SrAu2Hg2 in P4/nmm, No. 129 by ML-r2SCAN -> bulk resistivity at room temperature 35 micro-ohm cm
LuLa2Ge2 in I4/mmm, No. 139 by ML-PBEsol -> bulk resistivity at room temperature 91 micro-ohm cm
U3Pa3Ti3In10Au2 in C2/m, No. 12 by ML-PBEsol -> bulk resistivity at room temperature 130 micro-ohm cm
Hf3SnAu5 in I4/mmm, No. 139 by ML-r2SCAN -> bulk resistivity at room temperature 37 micro-ohm cm